Formula, Method, Remark, Electron barrier from the first layer into the second [eV]
In0.25Ga0.75As/In0.125Al0.875P on GaP(001), ML-HSE06 + spin-orbit coupling, this method failed a lab check, -0.2